## thallium aluminum fluoride Tl3AlF6 (#225)
ML-hybrid DFT (HSE06) results
estimated energy band gap: 4.54 eV

## manganese nickel tin oxide Mn2Ni9SnO12 (#215)
ML-hybrid DFT (HSE06) results
estimated energy band gap: 1.31 eV

## ordered Hg0.5Zn0.5S (#8)
ML-hybrid DFT (HSE06) results
estimated energy band gap: 1.54 eV

## magnesium cadmium zinc selenide MgCd3Zn8Se12 (#1)
ML-HSEsol results
estimated energy band gap: 2.19 eV

## Sc5Sn3Pd2Pt5 intermetallic (#1)
ML-GW (G0W0 from r2SCAN) results
estimated energy band gap: 0.52 eV

## Na17Nd11GaBi9O39 (#33)
ML-hybrid DFT (HSE06) results
remark: 4f levels left out
estimated energy band gap: 2.56 eV

## Rb2K3AuP2 (P63/mmc)
ML-hybrid DFT (HSE06) results
estimated energy band gap: 1.09 eV

## YRhW3O12 (R-3)
ML-GW (G0W0 from HSE06) results
estimated energy band gap: 5.04 eV

## gallium molybdenum oxide Ga2MoO6 (#136)
ML-DD-RSH-CAM with spin-orbit coupling results
estimated energy band gap: 2.77 eV

## zinc cadmium selenide Zn4Cd16Se19 (#82)
ML-evGW0 results
estimated energy band gap: 1.65 eV

## CrTiSe4 (C2/m)
ML-hybrid DFT (HSE06) results
estimated energy band gap: 0.00 eV

## Zn3BeTe4 (P-43m)
ML-GW (G0W0 from HSE06) results
estimated energy band gap: 3.24 eV

## LiBeAl3(NO2)F13 (#160)
ML-hybrid DFT (HSE06) results
estimated energy band gap: 5.11 eV

## calcium nickel copper germanide Ca2NiCu7Ge3 (#119)
ML-hybrid DFT (HSE06) results
estimated energy band gap: 0.00 eV

## Fr4K3Na3I2O12 (#44)
ML-hybrid DFT (HSE06) results
estimated energy band gap: 3.17 eV

## AlP6N11 (C2/m)
ML-hybrid DFT (HSE06) results
estimated energy band gap: 4.47 eV

## Nb2PdSe4O2 (#12)
ML-hybrid DFT (HSE06) results
estimated energy band gap: 0.00 eV

## YTaCo2Bi2 intermetallic (#31)
ML-hybrid DFT (HSE06) results
estimated energy band gap: 1.16 eV

## dysprosium hafnium oxide Dy2HfO5 (#63)
ML-DD-r2SCANH with spin-orbit coupling results
remark: 4f levels left out
estimated energy band gap: 7.01 eV

## cesium tin telluride Cs2SnTe4 (#2)
ML-hybrid DFT (HSE06) results
estimated energy band gap: 1.54 eV

## C22H8F8I4 (P-1)
ML-hybrid DFT (HSE06) results
estimated energy band gap: 3.74 eV

## ruthenium indium oxide RuInO3 (#2)
ML-hybrid DFT (HSE06) results
estimated energy band gap: 1.53 eV

## calcium silver oxide CaAg2O2 (#141)
ML-hybrid DFT (HSE06) results
estimated energy band gap: 2.67 eV

## titanium gold phosphide TiAuP (#11)
ML-hybrid DFT (HSE06) results
estimated energy band gap: 0.00 eV